Properties predicted by machine learning for possibly hypothetical materials (not simulated directly):

Within ML-r2SCAN shifted to the HSE06 gap, F8K2Pt (C2/m, monoclinic) is found to have a 589 nm birefringence of 0.26.